## BaRa2CaZn2O6 [P4/mmm]
ML-r2SCAN results
estimated gap slope with log volume: -2.23 eV

## Gd6BrO8F [P4mm]
ML-r2SCAN results
estimated gap slope with log volume: -0.11 eV

## Ba2CdS3 [Pnma]
ML-r2SCAN+rVV10 results
estimated gap slope with log volume: 1.14 eV

## K2Nb3I9 [C2/m]
ML-r2SCAN+rVV10 results
estimated gap slope with log volume: 0.71 eV

## LaS2F [Pm]
ML-r2SCAN+rVV10 results
estimated gap slope with log volume: 1.19 eV

## SrNb(LaO3)2 [P-1]
ML-r2SCAN results
estimated gap slope with log volume: 1.44 eV

## Rb2In2Y2P4O16(OH)2 [P-1]
ML-r2SCAN results
estimated gap slope with log volume: -5.32 eV

## Cr3SBr7 [P3m1]
ML-r2SCAN+U+rVV10 results
estimated gap slope with log volume: 0.39 eV

## BaInF5 [C2/m]
ML-r2SCAN+U results
estimated gap slope with log volume: -3.95 eV

## CuScInO4 [Pca21]
ML-r2SCAN results
estimated gap slope with log volume: 0.47 eV

## OMgHfSe4 [Imma]
ML-r2SCAN results
estimated gap slope with log volume: 0.88 eV

## ZrV2O7 [Pa-3]
ML-r2SCAN results
estimated gap slope with log volume: -1.91 eV

## Lu2Pd2O7 [Fd-3m]
ML-r2SCAN results
estimated gap slope with log volume: -2.15 eV

## Co2Nb2O7 [P1]
ML-r2SCAN results
estimated gap slope with log volume: 2.89 eV

## CaAl2P2 [R-3m]
ML-r2SCAN results
estimated gap slope with log volume: 2.45 eV

## Sr2NiRhO6 [Fm-3m]
ML-r2SCAN+U results
estimated gap slope with log volume: 0.18 eV

## LuBi2SbTe6 [I-42m]
ML-r2SCAN+rVV10 results
estimated gap slope with log volume: 2.40 eV

## BaNi2P2O8 [R-3]
ML-r2SCAN+U results
estimated gap slope with log volume: -1.13 eV

## Li2CdSiO4 [Pc]
ML-r2SCAN results
estimated gap slope with log volume: -2.98 eV

## NaRuO(SbO4) [P21/c]
ML-r2SCAN results
estimated gap slope with log volume: -0.31 eV

## C26H20N6O12 [P-1]
ML-r2SCAN+rVV10 results
estimated gap slope with log volume: 0.86 eV

## Ba5Sr3Mg6Ta6NbN21 [Amm2]
ML-r2SCAN results
estimated gap slope with log volume: -0.29 eV

## BiAlTeO6 [P-31c]
ML-r2SCAN results
estimated gap slope with log volume: -0.96 eV

## CaLa2ZrSe6 [C2/m]
ML-r2SCAN+rVV10 results
estimated gap slope with log volume: 2.15 eV